Machine-learning estimates.

Zr0.54W0.16N0.3 glass by ML-r2SCAN (remark: a learned potential made the glass) => formation energy -0.82 eV atom⁻¹
trigonal MnCr2VTe6 (manganese chromium vanadium telluride) (space group P-31m), (2-1-12)-oriented surface by ML-r2SCAN => WF 5.02 eV